Formula & Symmetry & System & Functional & Ionization energy [eV] \\
\hline
AgAlTeS & Cc, no. 9 & (010) facet & ML-DFT-r2SCAN & 5.80 \\